Estimates, from a fitted model

For each compound: ML-estimated electronic dielectric constant; ML-estimated polycrystalline shear modulus [GPa]; ML-estimated band gap [eV]; ML-estimated volume per atom [Å^3]
Na2GeNiO4 | 2.78 31.7 3.47 12.97
Sr<sub>2</sub>Cu(BrS)<sub>2</sub> | 4.85 18.3 1.53 25.1
KFe(MoO4)2 | 3.72 18.5 2.23 16.38
cadmium silicide Cd<sub>2</sub>Si | 17.5 33.3 0.51 21.9
MnSiP<sub>2</sub> (I-42d, #122) | 10.1 37.7 1.70 18.73
Ba3ErIn3O9 | 4.02 51 3.44 15.94
Bi<sub>2</sub>Ge<sub>2</sub>Te<sub>4</sub>S | 29.4 20.2 0.44 28.8
bismuth nitride BiN | 15.2 50 0.41 17.87